Machine-learning estimates, not calculations

crystal	symmetry	case	functional	result
monoclinic HfO2	P21/c	tantalum replacing a hafnium atom next to a K_i interstitial	ML-predicted HSE06	binding energy for all-neutral constituents 0.94 eV
wurtzite GaN	P63mc	Hf occupying one Ga site and a single Ge atom replacing Ga side by side	estimated HSE06	binding energy (positive if they attract) (Ge_Ga(+1) + Hf_Ga(+1) + 2 e⁻ → Ge_Ga–Hf_Ga(0)) -0.43 eV
BN	F-43m	phosphorus on the boron site beside substitutional bromine on the nitrogen sublattice	ML-estimated HSE06	binding energy with pair and constituents neutral 2.72 eV
monoclinic ZrO2	P21/c	P_Zr substitutional defect and a single Si atom replacing Zr on neighbouring sites	ML-predicted HSE06	neutral complex dissociation energy 0.7 eV
2H-MoS2	-	As on Mo's site next to O on S's site	ML-predicted HSE06	charge-neutral pair binding energy 0.16 eV
Hf0.5Zr0.5O2 in hafnia's polar orthorhombic form, with Hf and Zr in alternate (001) planes	-	Ta on Zr's site next to W on Hf's site	ML-HSE06	charge-conserving binding energy for Ta_Zr(+1) + W_Hf(0) → Ta_Zr–W_Hf(+1) 0.16 eV
zinc-blende InP	-	Zn_In-Co_i pair	estimated HSE06	neutral binding energy 1.88 eV
hexagonal GeO2	-	interstitial Cu as a nearest neighbour of As occupying one Ge site	surrogate HSE06	binding energy associated with As_Ge(+1) + Cu_i(+2) → As_Ge–Cu_i(+3) -1.46 eV
zinc-blende GaAs	-	one Li atom in an interstitial position directly beside substitutional Sb on the Ga site	estimated HSE06	binding energy (positive if they attract) (Sb_Ga(+2) + Li_i(+1) → Sb_Ga–Li_i(+3)) -0.67 eV
wurtzite ZnO	-	single Mg atom replacing Zn directly beside the K_Zn substitutional defect	ML-HSE06	pair binding energy (K_Zn(+1) + Mg_Zn(0) → K_Zn–Mg_Zn(+1)) 0.16 eV
bulk 2H-WS2	-	Fe_W-Zn_W complex	estimated HSE06	fixed-charge binding energy for Fe_W(0) + Zn_W(-2) → Fe_W–Zn_W(-2) 0.06 eV
diamond (C)	-	complex of the Si-on-C substitution and substitutional Te on the C site at nearest-neighbour separation	ML-HSE06	binding energy (positive if they attract) (Fermi level at the valence band's top) -1.25 eV
4H-SiC	P63mc	complex of the Si interstitial and the Cl_Si substitutional defect at nearest-neighbour separation	surrogate HSE06	E_B (neutral) 4.3 eV
rutile SnO2	P42/mnm	B_Sn substitutional defect paired with Hf occupying one Sn site at nearest-neighbour distance	surrogate HSE06	neutral complex dissociation energy 0.4 eV
diamond-cubic Ge	Fd-3m	Te substituting for Ge as a nearest neighbour of Cr at an interstitial site	ML-HSE06	pair binding energy (Te_Ge(+2) + Cr_i(0) → Te_Ge–Cr_i(+2)) 0.35 eV
wurtzite BeO	P63mc	substitutional chlorine on the oxygen sublattice next to a H_i interstitial	ML-estimated HSE06	stabilization energy of the pair in Cl_O(+1) + H_i(-1) → Cl_O–H_i(0) 1.49 eV
quartz (SiO2)	P3221	complex of the Se_O substitutional defect and one Li atom in place of a host Si atom at nearest-neighbour separation	ML-predicted HSE06	binding energy for E_F pinned at the conduction band's bottom 1.02 eV
2H-WSe2	P63/mmc	complex of the Cl_i defect and Li on the W sublattice at nearest-neighbour separation	estimated HSE06	binding energy (positive if they attract) (Li_W(-2) + Cl_i(+1) → Li_W–Cl_i(-1)) 2.02 eV
crystalline InGaZnO4, with Ga and Zn ordered in rows	-	Al occupying one Ga site immediately neighbouring Cd substituting for Ga	surrogate HSE06	association energy for Al_Ga(0) + Cd_Ga(+1) → Al_Ga–Cd_Ga(+1) 0.08 eV
rutile TiO2	-	one Ga atom in place of a host Ti atom adjacent to a single Si atom replacing Ti	ML-estimated HSE06	neutral-state association energy 0.25 eV
bixbyite In2O3	-	complex of Ca replacing an In atom and substitutional Y on the In sublattice	ML-predicted HSE06	binding energy of the pair in charge state 0 0.09 eV
rhombohedral LaAlO3	R-3c	Cu on Al's site next to Nb on Al's site	ML-predicted HSE06	fixed-charge binding energy (q = +2) 0.26 eV
zinc-blende GaSb	-	nearest-neighbour configuration of Te substituting for Sb and the C-on-Sb substitution	ML-HSE06	binding energy for E_F pinned at mid-gap 0.25 eV
β-Si3N4	-	single Al atom replacing Si next to the Cr_i defect	ML-HSE06	binding energy associated with Al_Si(-1) + Cr_i(+2) → Al_Si–Cr_i(+1) 1.65 eV